Estimates from a network trained on simulations for known or invented materials (not simulated directly).

ML-r2SCAN+rVV10 run on amorphous Si41Y20Se39 (remark: a learned potential made the glass) finished: Young modulus = 51.7 GPa
ML-r2SCAN+rVV10 run on a-CN:H (75 at.% C, 11 at.% N and 14 at.% H, ρ = 2.265 g/cm³) (remark: a learned potential made the glass) finished: Young modulus = 247 GPa
ML-r2SCAN+rVV10 run on a-SiSb (atomic ratio Si:Sb = 41:59) (remark: a learned potential made the glass) finished: Young modulus = 45.8 GPa
ML-r2SCAN+rVV10 run on a-Hf31.2K4.3O64.5 (remark: a learned potential made the glass) finished: Young modulus = 128 GPa